Machine-learning estimates, not calculations

ScAl3(100) with an Ac(111) overlayer was studied in estimated r2SCAN+rVV10, where its work of separation equals 2.1 J/m².
I4/mmm In(001) on R-3m As(0001) was studied in estimated r2SCAN+rVV10, where its work of separation equals 0.5 J/m².
tetragonal PbTiO3(100) with a CuScO2(11-20) overlayer was studied in estimated r2SCAN+rVV10, where its work of separation equals 1.7 J/m².
Rh(110) with a HfSiS(001) overlayer was studied in estimated r2SCAN+rVV10, where its work of separation equals 2.1 J/m².
SiSe2(010) with a CuGaSe2(101) overlayer was studied in estimated r2SCAN+rVV10, where its work of separation equals 0.4 J/m².
the fluorite-type BaF2(111)–Au(111) interface was studied in estimated r2SCAN+rVV10 (remark: this method failed a lab check: a work of adhesion's change between two substrates), where its work of separation equals 0.5 J/m².
Within estimated r2SCAN+rVV10, Co2FeAl(100) with a ScAs(100) overlayer is found to have a work of separation of 3.7 J/m².
Rh2S3(100) with an AgGaSe2(101) overlayer was studied in estimated r2SCAN+rVV10, where its work of separation equals 0.6 J/m².